Compound & Space group & Method & Effective mass (holes) [m0] \\
\hline
Sr2InReO6 & #3 & ML-r²SCAN & 4.0 \\